A fitted model's guesses

Compound  Symmetry  Theory  Vibrational free energy F_vib at T = 1000 K [meV atom⁻¹]
triclinic SnPO  P-1  ML-r2SCAN meta-GGA  -312
Sc5Sn  R-3m  ML-r2SCAN meta-GGA  -400
orthorhombic Al2CaSiS6  Cccm  ML-r2SCAN meta-GGA  -293
triclinic Zn3Mg6Li2KSbP6  P1  ML-r2SCAN meta-GGA  -335
orthorhombic Ag2SnTe3 (silver tin telluride)  Imm2  ML-r²SCAN+rVV10  -559
NaNiBr3  P63/mmc  ML-r²SCAN+U+rVV10  -491
cubic NiCoCr4S8 (nickel cobalt chromium sulfide)  F-43m  ML-r2SCAN meta-GGA  -286
MgTiMoO6  P42nm  ML-r²SCAN+U  -186
orthorhombic YScO3 (yttrium orthoscandate)  Pnma  ML-r2SCAN meta-GGA  -218
tetragonal TiCa2GeO6  P4/mmm  ML-r2SCAN meta-GGA  -216
trigonal Mg2ZnSb2 (magnesium zinc antimonide)  P3m1  ML-r2SCAN meta-GGA  -464
orthorhombic Zr4Sc2Si4Ni3Sn2  Amm2  ML-r2SCAN meta-GGA  -337
monoclinic Hg2Cu2ScTmP4  Cc  ML-r2SCAN meta-GGA  -416
tetragonal Tl4CdCl6 (thallium cadmium chloride)  P4/mnc  ML-r²SCAN+rVV10  -565
rhombohedral Cu3Cr3Ti2Te3O9  R3m  ML-r²SCAN+rVV10  -263
Cd2B25  P-4n2  ML-r2SCAN meta-GGA  -43
orthorhombic Li2LaAl2S7 (lithium lanthanum aluminum sulfide)  Pnma  ML-r2SCAN meta-GGA  -314
monoclinic MnTi2O5 (manganese titanium oxide)  P21  ML-r²SCAN+U  -193
monoclinic TlP3O9  Cc  ML-r2SCAN meta-GGA  -161
RbBa2VO5  I4/mcm  ML-r2SCAN meta-GGA  -326
monoclinic BaGe7Mo2Pb14O42  C2/m  ML-r2SCAN meta-GGA  -270
monoclinic SbAlTiS4  Cm  ML-r2SCAN meta-GGA  -330
triclinic Hg8Cd7ZnTe14Se2  P-1  ML-r²SCAN+rVV10  -582
trigonal ZnInMnF6 (zinc indium manganese fluoride)  P312  ML-r²SCAN+U  -351
BC8 elemental tin  -  ML-r2SCAN meta-GGA  -547
tetragonal Zn3Be2As2O11  I41/a  ML-r²SCAN+U  -163
tetragonal MnAg2GeTe4  I-42m  ML-r²SCAN+rVV10  -524
triclinic V2Ba2SbAsO12  P-1  ML-r2SCAN meta-GGA  -223
tetragonal CdCs2Br2F2  I4/mmm  ML-r²SCAN+rVV10  -501
Ba2SrY2O6  I4/mmm  ML-r2SCAN meta-GGA  -329
tetragonal YCoO4 (yttrium cobalt oxide)  I4122  ML-r²SCAN+U  -211
Pb3WSe6  R-3  ML-r2SCAN meta-GGA  -532